ScCo contact to β-Ga₂O₃(100) by ML-r2SCAN with HSE06 band edges (remark: this method failed a lab check) => Schottky barrier to the conduction band -0.01 eV